Estimates, from a fitted model

# ML-estimated thermal conductivity [W/(cm K)]; ML-estimated Debye temperature Θ_D [K]; ML-estimated formation enthalpy [eV/atom]
Yb1.99Ni0.01O3: 0.057 386 -3.76
Zr₀.₉Hf₀.₁Br₂.₈₇: 0.010 154 -1.63
LiY0.98Yb0.02F4: 0.058 430 -4.08
Ag₂PtBr₄: 0.0039 117 -0.44
Ag3SbS4: 0.0049 180 -0.17
AgAl₅S₈: 0.023 341 -1.22
HfSnAu: 0.12 241 -0.50
Li₂.₀₄As₀.₄Se₀.₉₆: 0.020 334 -1.14
Dy3Al5O12: 0.09 640 -3.66
Cs₃Bi₂H₆Br₃: 0.0079 123 -0.65
Al₀.₃B₀.₇N: 0.38 1283 -1.33
Se₀.₉₆S₀.₀₄F₄: 0.010 177 -1.69
LaZnSO (space group P4/nmm): 0.025 314 -2.43
CeAg₀.₀₁Cu₀.₉₉Sb₂: 0.09 226 -0.78
V₂MnS₅ (space group Cmcm): 0.027 330 -1.01
CdCuO₂: 0.062 343 -1.02